Properties predicted by machine learning for possibly hypothetical materials (not calculations):

[ML-r²SCAN+rVV10] K2MgSe2 (Ibam), (010) surface: VBM depth below vacuum = 4.11 eV
[ML-DFT (r2SCAN)] Na2Sn3O7 (Pnma), (001) surface: VBM depth below vacuum = 6.15 eV
[ML-r²SCAN+rVV10] (110) CsRbPdBr₄ surface (Pmmm): VBM depth below vacuum = 5.22 eV
[ML-DFT (r2SCAN)] (100) KNaTe surface (P4/nmm): VBM depth below vacuum = 3.97 eV